Machine-learning estimates, not calculations

P-3m1 Co2AlSi2(11-20) on Pnma Co2Si(101); ML-predicted r²SCAN+rVV10; work of separation 4.71 J m-2
film of Pm-3m SrMg(100) on I4/mmm Mn3Ga(001); ML-predicted r²SCAN+rVV10; work of separation 2.09 J m-2
BiOCl(001) (matlockite structure) covered by CuAu(101); ML-predicted r²SCAN+rVV10 (remark: this method failed a lab check: a work of adhesion's change between two substrates); work of separation 0.43 J m-2
film of Fm-3m ScSb(100) on P6_3/mmc Al5C3N(0001); ML-predicted r²SCAN+rVV10 (remark: this method failed a lab check: work of separation); work of separation 0.7 J m-2
film of Cmcm ScGe(010) on P-3m1 CaZn2P2(10-11); ML-predicted r²SCAN+rVV10 (remark: this method failed a lab check: work of separation); work of separation 1.4 J m-2
film of P6/mmm SrAg5(11-21) on Pm-3m HoTl(110); ML-predicted r²SCAN+rVV10; work of separation 1.81 J m-2
LaScO3(010) (orthorhombic perovskite structure) covered by V(110); ML-predicted r²SCAN+rVV10 (remark: this method failed a lab check: a work of adhesion's change between two substrates); work of separation 2.21 J m-2
film of Pmmn TaNi3(010) on Fm-3m InTe(100); ML-predicted r²SCAN+rVV10; work of separation 2.81 J m-2
film of P6_3/mmc Pm(0001) on P6/mmm TaB2(10-12); ML-predicted r²SCAN+rVV10; work of separation 3.45 J m-2
I41/amd Mo2N(100) on Pnma HfSi(001); ML-predicted r²SCAN+rVV10; work of separation 3.03 J m-2
film of P6_3/mmc Tc(10-10) on P4_2/mnm Ti2N(111); ML-predicted r²SCAN+rVV10; work of separation 4.82 J m-2
film of P6_3/mcm Hf5Si3(0001) on F-43m ZnSe(111)A; ML-predicted r²SCAN+rVV10 (remark: this method failed a lab check: work of separation); work of separation 2.48 J m-2
NbO(110) (niobium monoxide structure) covered by Mg(0001); ML-predicted r²SCAN+rVV10 (remark: this method has passed no lab check, and failed one on pairs that react); work of separation 1.99 J m-2
film of P4_132 Mo3Al2C(110) on Fm-3m Co2FeAl(110); ML-predicted r²SCAN+rVV10; work of separation 3.79 J m-2
Fd-3m ScNi2(100) on F-43m InSb(100); ML-predicted r²SCAN+rVV10 (remark: this method failed a lab check: work of separation); work of separation 2.66 J m-2
R3c BiFeO3(11-20) on F-43m GaN(110); ML-predicted r²SCAN+rVV10; work of separation 2.23 J m-2